Compound	Symmetry	System	Functional	Result
trigonal Cl4F3Ga2O4Y3 (0001) surface	#165	-	ML-r²SCAN	E_surf 0.0 J/m2
cubic C16V3Zr13	#221	neutral C vacancy defect (Va_C), C-rich growth conditions	ML-r²SCAN	ΔEf 0.0 eV
rhombohedral CaO6Sn2Sr (11-20) surface	#148	-	ML-r²SCAN	ionization energy 6.2 eV
BaY2O2	I4/mmm	-	ML-r2SCAN+rVV10	bulk modulus K 34 GPa